Estimated by a model fitted to DFT

ML-estimated hybrid DFT (HSE06) run on HfSiO4 (space group I41/amd), Sr on Hf's site next to Ti on Hf's site finished: binding energy of the complex for p-type limit, EF = Ev (positive means attraction) = 0.11 eV
ML-predicted hybrid DFT (HSE06) run on monoclinic HfO2, (Be_i–Sc_Hf) defect complex finished: binding energy of the complex for Sc_Hf (q = -1) + Be_i (q = +2) → (Sc_Hf–Be_i) (q = +1) (positive means attraction) = 0.88 eV
surrogate hybrid DFT (HSE06) run on monoclinic ZrO2, (Ge_Zr–As_O) defect complex finished: binding energy of the complex for As_O (q = -1) + Ge_Zr (q = 0) → (As_O–Ge_Zr) (q = -1) (positive means attraction) = 1.47 eV
ML-predicted hybrid DFT (HSE06) run on sapphire (Al2O3), (Ca_Al–Al_O) defect complex (remark: shallow levels aren't counted) finished: transition level (2+/4+) above Ev = 3.1 eV
ML-hybrid DFT (HSE06) run on cubic C (space group No. 227), (Ti_C–Sn_C) defect complex (remark: shallow levels aren't counted) finished: double donor level (+/2+) above Ev = 0.29 eV
ML-predicted hybrid DFT (HSE06) run on Ge, (Zn_Ge–O_Ge) defect complex (remark: shallow levels aren't counted) finished: acceptor ionization energy (-/0) = 0.71 eV
ML-predicted hybrid DFT (HSE06) run on alpha-quartz SiO2 (space group No. 154), (C_i–Be_i) defect complex (remark: shallow levels aren't counted) finished: double donor level (+/2+) above Ev = 2.3 eV
ML-DFT (r2SCAN) run on cubic Cu2O (space group No. 224), migration of the calcium interstitial, cuprite, +2 charge state finished: migration barrier = 0.29 eV
surrogate hybrid DFT (HSE06) run on monoclinic ordered Hf0.5Zr0.5O2 (space group No. 7), (Mg_Zr–F_O) defect complex, ordered alloy structure finished: binding energy of the complex for Fermi level at the host's own trapped hole's level (positive means attraction) = 0.26 eV
ML-DFT (r2SCAN) run on AlAs (space group F-43m), Be migration by the interstitial mechanism, zinc-blende, charge +2 finished: migration barrier = 0.53 eV
surrogate hybrid DFT (HSE06) run on 4H-SiC, (N_Si–Cl_Si) defect complex (remark: shallow levels aren't counted) finished: transition level (3+/4+) below Ec = 3.1 eV
ML-estimated hybrid DFT (HSE06) run on GaP, (Na_i–V_P) defect complex finished: binding energy of the complex for neutral defects (positive means attraction) = 2.12 eV
ML-estimated DFT (r2SCAN) run on tetragonal SrTiO3 (space group No. 140), diffusion of oxygen-site tellurium via oxygen vacancies, tetragonal, +2 charge state finished: migration barrier = 1.49 eV
estimated hybrid DFT (HSE06) run on monoclinic InGaZnO4 (space group No. 10), (O_i–Mg_Zn) defect complex, ordered alloy structure finished: binding energy of the complex for Mg_Zn (q = 0) + O_i (q = -2) → (Mg_Zn–O_i) (q = -2) (positive means attraction) = 0.35 eV
ML-hybrid DFT (HSE06) run on tetragonal ZrSiO4 (space group No. 141), (Ta_Si–Na_Si) defect complex finished: binding energy of the complex for Na_Si (q = +1) + Ta_Si (q = +1) → (Na_Si–Ta_Si) (q = +2) (positive means attraction) = 0.2 eV
ML-predicted DFT (r2SCAN) run on GaAs, migration of the germanium interstitial, -2 charge state finished: migration barrier = 0.96 eV
ML-estimated DFT (r2SCAN) run on cubic Y3Al5O12 (space group No. 230), migration of the arsenic interstitial, garnet, +3 charge state finished: migration barrier = 1.23 eV
ML-estimated hybrid DFT (HSE06) run on orthorhombic Si2N2O (space group No. 36), migration of the germanium interstitial, orthorhombic, -2 charge state finished: migration barrier = 1.01 eV
ML-estimated DFT (r2SCAN) run on trigonal La2O3 (space group No. 164), migration of the palladium interstitial, hexagonal, +4 charge state finished: migration barrier = 1.85 eV
ML-hybrid DFT (HSE06) run on GaN, (N_i–Ga_i) defect complex finished: binding energy of the complex for Ga_i (q = +2) + N_i (q = +1) → (Ga_i–N_i) (q = +3) (positive means attraction) = 1.03 eV
ML-hybrid DFT (HSE06) run on InP, (Ta_In–C_P) defect complex (remark: shallow levels aren't counted) finished: donor ionization energy (0/+) = 0.04 eV
ML-estimated hybrid DFT (HSE06) run on Si, (Pd_Si–Ag_Si) defect complex finished: binding energy of the complex for Ag_Si (q = 0) + Pd_Si (q = +1) → (Ag_Si–Pd_Si) (q = +1) (positive means attraction) = 1.55 eV
ML-predicted DFT (r2SCAN) run on cubic CaF2 (space group No. 225), diffusion of fluorine-site sulfur via fluorine vacancies, fluorite-type, +2 charge state finished: migration barrier = 1.48 eV
ML-estimated hybrid DFT (HSE06) run on rhombohedral LaAlO3 (space group No. 167), (Sr_La–Se_O) defect complex finished: binding energy of the complex for Se_O (q = +2) + Sr_La (q = -1) → (Se_O–Sr_La) (q = +1) (positive means attraction) = 0.51 eV
ML-predicted hybrid DFT (HSE06) run on MgO, (F_i–Na_Mg) defect complex finished: binding energy of the complex for Na_Mg (q = -1) + F_i (q = +1) → (Na_Mg–F_i) (q = 0) (positive means attraction) = 1.08 eV
ML-predicted DFT (r2SCAN) run on CdTe, migration of the barium interstitial, +2 charge state finished: migration barrier = 1.1 eV
ML-hybrid DFT (HSE06) run on AlN, (Hf_Al–Fe_Al) defect complex finished: binding energy of the complex for neutral defects (positive means attraction) = 2.41 eV
ML-hybrid DFT (HSE06) run on rutile TiO2 (space group P42/mnm), Mn on Ti's site next to a vacancy of Ti (remark: shallow levels aren't counted) finished: transition level (4-/0) above Ev = 1.1 eV
ML-hybrid DFT (HSE06) run on ZnTe (space group F-43m), Zr migration by the interstitial mechanism, zinc-blende, charge +4 finished: migration barrier = 1.74 eV
estimated hybrid DFT (HSE06) run on cubic Y2O3 (space group Ia-3), vacancy of O next to interstitial Fe (remark: shallow levels aren't counted) finished: double donor level (+/2+) above Ev = 3.43 eV
ML-estimated hybrid DFT (HSE06) run on β-Ga2O3 (space group No. 12), (H_i–Mo_Ga) defect complex (remark: shallow levels aren't counted) finished: triple donor level (2+/3+) above Ev = 1.67 eV
ML-estimated DFT (r2SCAN) run on SnO (space group P4/nmm), Co migration by the interstitial mechanism, tetragonal, charge +3 finished: migration barrier = 1.11 eV